# Neural-network predictions for possibly hypothetical materials (not calculations)

1. film of WS2(0001) on La2SiO5(10-1): ML-r²SCAN+rVV10 with HSE06 band edges VBO (WS2 − La2SiO5) 1.5 eV